The neutral Ag vacancy (V$_\text{Ag}$) in Au$_{2}$Ag$_{3}$Tb (space group Cmmm) (Ag-rich conditions) was studied in ML-r2SCAN meta-GGA, where its defect formation energy equals 0.63 eV.
Within an ML model of a learned potential, a-Te$_{16}$Ge$_{10}$S$_{74}$ is found to have a density of 2.90 g/cm³.